Values estimated by a neural network for known or invented materials (not simulated directly):

largely disordered Ru3Ca/a-HfSiO4 by ML-r2SCAN (remark: a learned potential made the glass) -> unrelaxed work of separation 2.83 J/m²
YSi/AlN(0001) interface by ML-r2SCAN -> interface energy 1.81 J/m²
CuGa3Sn2 in P2_1/m, No. 11 by ML-r2SCAN -> formation energy 0.08 eV/atom
O5Pb3Zr in P-1, No. 2 by ML-r2SCAN -> bulk modulus 32.6 GPa